Machine-learning estimates, not calculations

{"compound": "MoSi2(110) [I4/mmm] on top of MoP2(111) [Cmc21]", "method": "ML-estimated r2SCAN+rVV10", "work of interfacial separation [J m-2]": 2.93}
{"compound": "Nb3Si2(100) [P4/mbm] on top of Zr9S2(001) [I41/amd]", "method": "ML-estimated r2SCAN+rVV10", "work of interfacial separation [J m-2]": 3.87}
{"compound": "Nb5Se4(110) [I4/m] on top of BaBr2(100) [Pnma]", "method": "ML-estimated r2SCAN+rVV10", "remark": "this method failed a lab check: work of separation", "work of interfacial separation [J m-2]": 0.4}
{"compound": "Pt(111) [Fm-3m] on top of HfIr3(111) [Pm-3m]", "method": "ML-estimated r2SCAN+rVV10", "work of interfacial separation [J m-2]": 5.35}
{"compound": "Pm-3m FeCo(110) on Fm-3m RbF(100)", "method": "ML-estimated r2SCAN+rVV10", "remark": "this method failed a lab check: work of separation", "work of interfacial separation [J m-2]": 0.34}
{"compound": "P-3m1 Co2AlSi2(11-20) on P-4m2 AlGaAs2(100) [zincblende (110)]", "method": "ML-estimated r2SCAN+rVV10", "remark": "this method failed a lab check: work of separation", "work of interfacial separation [J m-2]": 1.6}
{"compound": "LiOH(001) [P4/nmm] on top of GeTe(11-20) [R3m]", "method": "ML-estimated r2SCAN+rVV10", "work of interfacial separation [J m-2]": 0.22}
{"compound": "Pd16S7(110) [I-43m] on top of TmMg(110) [Pm-3m]", "method": "ML-estimated r2SCAN+rVV10", "work of interfacial separation [J m-2]": 3.74}
{"compound": "MoO2(10-1) [P21/c] on top of TaSi2(0001) [P6422]", "method": "ML-estimated r2SCAN+rVV10", "work of interfacial separation [J m-2]": 2.3}
{"compound": "BiO2(100) [C2/c] on top of CaSnO3(001) [Pnma]", "method": "ML-estimated r2SCAN+rVV10", "work of interfacial separation [J m-2]": 0.57}
{"compound": "TaAs2(20-1) [C2/m] on top of Zr(10-11) [P63/mmc]", "method": "ML-estimated r2SCAN+rVV10", "work of interfacial separation [J m-2]": 3.68}
{"compound": "P4/mbm Hf3Si2(100) on Pm-3n Mo3Ge(100)", "method": "ML-estimated r2SCAN+rVV10", "work of interfacial separation [J m-2]": 4.26}
{"compound": "WC(11-20) [P-6m2] on top of YSb(100) [Fm-3m]", "method": "ML-estimated r2SCAN+rVV10", "work of interfacial separation [J m-2]": 2.12}
{"compound": "Pb2OClF(001) [Cmme] on top of Ge(110) [Fd-3m]", "method": "ML-estimated r2SCAN+rVV10", "work of interfacial separation [J m-2]": 0.8}
{"compound": "Os(0001) [P63/mmc] on top of Si(111) [Fd-3m]", "method": "ML-estimated r2SCAN+rVV10", "remark": "this method failed a lab check: work of separation", "work of interfacial separation [J m-2]": 4.06}
{"compound": "PdGe(011) [Pnma] on top of PtGe(011) [Pnma]", "method": "ML-estimated r2SCAN+rVV10", "work of interfacial separation [J m-2]": 2.54}
{"compound": "Sn(101) [I41/amd] on top of MnGa(001) [P4/mmm]", "method": "ML-estimated r2SCAN+rVV10", "work of interfacial separation [J m-2]": 2.5}
{"compound": "Er(0001) [P63/mmc] on top of MnTe(0001) [P63/mmc]", "method": "ML-estimated r2SCAN+rVV10", "remark": "this method failed a lab check: work of separation", "work of interfacial separation [J m-2]": 1.81}
{"compound": "CrB(010) [Cmcm] on top of LaSb(100) [Fm-3m]", "method": "ML-estimated r2SCAN+rVV10", "work of interfacial separation [J m-2]": 2.32}
{"compound": "Ta2Si(211) [I4/mcm] on top of NaHF2(11-20) [R-3m]", "method": "ML-estimated r2SCAN+rVV10", "remark": "this method failed a lab check: work of separation", "work of interfacial separation [J m-2]": 0.78}
{"compound": "C2/m Pt3Si(10-1) on Fm-3m PbTe(110)", "method": "ML-estimated r2SCAN+rVV10", "remark": "this method failed a lab check: work of separation", "work of interfacial separation [J m-2]": 1.3}
{"compound": "P4/mmm CuAu(110) on P-62m CaAgAs(10-10)", "method": "ML-estimated r2SCAN+rVV10", "remark": "this method failed a lab check: work of separation", "work of interfacial separation [J m-2]": 2.31}
{"compound": "Mo3Si(100) [Pm-3n] on top of SrCl2(110) [Fm-3m]", "method": "ML-estimated r2SCAN+rVV10", "remark": "this method failed a lab check: work of separation", "work of interfacial separation [J m-2]": 0.88}
{"compound": "Mo(100) [Im-3m] on top of VIr3(100) [Pm-3m]", "method": "ML-estimated r2SCAN+rVV10", "work of interfacial separation [J m-2]": 5.75}